Output of a DFT surrogate for possibly hypothetical materials (not simulated directly).

With ML-r2SCAN, we obtain for Ta5TcAs12 in P-1 a shear modulus of 89 GPa.
Calculations on SrCa3Al2Sb2Te10 in Pnma with ML-r²SCAN+rVV10 yield a shear modulus of 16.6 GPa.
Calculations on Ti4Nb4C7 in P4_332 with ML-r2SCAN yield a shear modulus of 176 GPa.
Calculations on ordered AgInSe1.5S0.5 in C2 with ML-r2SCAN yield a shear modulus of 13.4 GPa.
With ML-r²SCAN+U, we obtain for NdGaO3 in Pnma a shear modulus of 91 GPa.
Calculations on Zr4PtSi4 in P2_1/c with ML-r2SCAN yield a shear modulus of 89 GPa.
Calculations on Co4Al3Si in P4/mmm with ML-r2SCAN yield a shear modulus of 125 GPa.
Calculations on CuMgCoO3 in P4/nmm with ML-r²SCAN+U yield a shear modulus of 70 GPa.
Calculations on ZnPdSeO6 in P-31c with ML-r²SCAN+rVV10 yield a shear modulus of 73 GPa.
Calculations on Y6ZnBi2 in P-62m with ML-r2SCAN yield a shear modulus of 34.0 GPa.
With ML-r2SCAN, we obtain for Sr3Pd7Sb2 in P2/m a shear modulus of 30.3 GPa.
With ML-r2SCAN, we obtain for ordered Ba0.5Sr0.5SiF6 in P3 a shear modulus of 20.5 GPa.